Values estimated by a neural network for real and hypothetical materials (not calculations)

Ta4Ga2C3 [P-3m1], (10-12) surface by an ML model of the study of adsorption in HSE06 (starting from r2SCAN's structures) → HSE06 adsorption energy of H -0.67 eV
V in the Rh matrix (T = 850 K) by ML-DFT-r2SCAN → Gibbs energy of GB segregation -0.12 eV
Zn0.75Cd0.25Te/Al0.8125Ga0.1875As0.125Sb0.875 on In0.25Al0.75Sb(001) by ML-HSE06 with spin–orbit coupling (remark: this method failed a lab check) → Ec(Al₀.₈₁₂₅Ga₀.₁₈₇₅As₀.₁₂₅Sb₀.₈₇₅) - Ec(Zn₀.₇₅Cd₀.₂₅Te) 0.00 eV
3C-SiC(110) covered by VPd₂ by ML-r2SCAN with HSE06 band edges (remark: this method failed a lab check) → Schottky barrier height for electrons 0.59 eV
Mg₈NiAu₂ [No. 12] by ML-DFT-r2SCAN → formation enthalpy -0.29 eV/atom
ScPd₂Zn₉ [No. 166], (10-11)-oriented surface by ML-DFT-r2SCAN → surface energy γ 1.29 J/m²
Ti₂CoGa₂ [No. 141] by ML-DFT-r2SCAN → incompressibility 138 GPa
hexagonal Hf(0001) on a cubic RhSi(100) substrate, lattice match 2 by ML-r2SCAN+rVV10 (remark: this method failed a lab check) → work of separation W_sep 4.14 J/m²
Zr [P63/mmc], dilute Co solute by ML-DFT-r2SCAN → solution energy E_sol (elemental solute reference) 1.00 eV
two-layer Ta₂TeS₂ by ML-r2SCAN+rVV10 (remark: this method failed a lab check) → ideal work of separation 0.362 J/m²
Sr8EuGa5Cu2O19 [P21] by ML-DFT-r2SCAN → electron band mass 18.0 m_e
fcc Cu(110) on a tetragonal Ti₅Se₄(110) substrate by ML-r2SCAN+rVV10 (remark: this method failed a lab check) → work of separation W_sep 1.59 J/m²
melt-quenched amorphous (Ti₀.₄₆Hf₀.₂₈Zr₀.₂₆)O₂ by ML-r2SCAN+rVV10 (remark: a learned potential made the glass) → Young's modulus 135 GPa
film of crystalline Be on a-ZrO₂, with 7 interfacial O atoms per nm² by ML-DFT-r2SCAN (remark: a learned potential made the glass; this method failed a lab check) → effective work function 3.62 eV
AgMnRh₆ [No. 123] by ML-DFT-r2SCAN → plasma frequency ωp 4.45 eV
Sc₄ZrN₄ [No. 87] by ML-DFT-r2SCAN (remark: without LO-TO splitting) → highest Γ-point phonon frequency 560 cm⁻¹
Sc4MnPt2 [R-3m] by ML-DFT-r2SCAN → plasma frequency ωp 2.62 eV
C₁₄H₁₈N₁₂O₈Zn [No. 2] by ML-r2SCAN+rVV10 → formation enthalpy -0.32 eV/atom
monolayer HfSe2 on Pt(100) by ML-r2SCAN+rVV10 → unrelaxed work of separation W_sep 1.46 J/m²
amorphous Si64Al27Sc9 oxynitride with 17% N by ML-DFT-r2SCAN (remark: a learned potential made the glass) → predicted bandgap with tail states 3.47 eV
Hf3Zr on amorphous ZrO2 by ML-DFT-r2SCAN (remark: a learned potential made the glass) → unrelaxed work of separation 4.36 J/m²
Ga₃AsP₂ [No. 9], Si on the P site by ML-DFT-HSE06 (remark: further charges may be stable) → transition level ε(0/-) measured from the VBM 0.06 eV
CaMn4In8 [I4/mmm] by ML-DFT-r2SCAN → predicted band-gap energy 0.00 eV
Hf₂GeO₆ [No. 2] by ML-DFT-r2SCAN → predicted band-gap energy 4.54 eV